Estimated by a model fitted to DFT

With ML-predicted r2SCAN+rVV10, we obtain for cubic PtAl (100) grown on cubic ScSe (100) a work of interfacial separation of 1.6 J m⁻². With ML-predicted r2SCAN+rVV10, we obtain for orthorhombic BaZnF4 (010) grown on tetragonal LaOF (100) a work of interfacial separation of 1.3 J m⁻². With ML-predicted r2SCAN+rVV10, we obtain for hexagonal MoP (0001) grown on rutile-type IrO2 (101) a work of interfacial separation of 5 J m⁻². Calculations on Fm-3m Al(111) on Fd-3m ZrW2(100) with ML-predicted r2SCAN+rVV10 yield a work of interfacial separation of 4.6 J m⁻². With ML-predicted r2SCAN+rVV10, we obtain for I-42d CuAlS2(110) on Fd-3m Gd2Ti2O7(110) a work of interfacial separation of 0.9 J m⁻². With ML-predicted r2SCAN+rVV10, we obtain for P42/n Hf3Ge(100) on I4/mcm Mo2B(001) a work of interfacial separation of 4.3 J m⁻². Calculations on orthorhombic TiGe2 (111) grown on full-Heusler Co2FeAl (100) with ML-predicted r2SCAN+rVV10 yield a work of interfacial separation of 3.6 J m⁻². With ML-predicted r2SCAN+rVV10, we obtain for Fd-3m ZnGa2O4(100) on P-421m BaTe3(001) a work of interfacial separation of 1.3 J m⁻². With ML-predicted r2SCAN+rVV10, we obtain for cubic YbHg (100) grown on cubic Cs2PbCl6 (110) (remark: this method failed a lab check: work of separation) a work of interfacial separation of 2.9 J m⁻². With ML-predicted r2SCAN+rVV10, we obtain for trigonal Ta2C (0001) grown on 3C-Ag (100) a work of interfacial separation of 3.3 J m⁻². With ML-predicted r2SCAN+rVV10, we obtain for cubic BAs (111)B grown on trigonal ZrSe2 (0001) a work of interfacial separation of 0.8 J m⁻². With ML-predicted r2SCAN+rVV10, we obtain for bct In (001) grown on orthorhombic P (010) (remark: this method failed a lab check: work of separation) a work of interfacial separation of 0.5 J m⁻². With ML-predicted r2SCAN+rVV10, we obtain for Fm-3m InTe(100) on P-3m1 CaMg2Sb2(10-11) (remark: this method failed a lab check: work of separation) a work of interfacial separation of 0.6 J m⁻². Calculations on monoclinic BiO2 (100) grown on wurtzite-derived Zn2PN3 (100) with ML-predicted r2SCAN+rVV10 yield a work of interfacial separation of 1.4 J m⁻². With ML-predicted r2SCAN+rVV10, we obtain for tetragonal ZnGa2Te4 (100) grown on cubic KZnF3 (100) a work of interfacial separation of 0.2 J m⁻². Calculations on orthorhombic Au2O3 (100) grown on ε-GaSe (0001) with ML-predicted r2SCAN+rVV10 yield a work of interfacial separation of 0.5 J m⁻².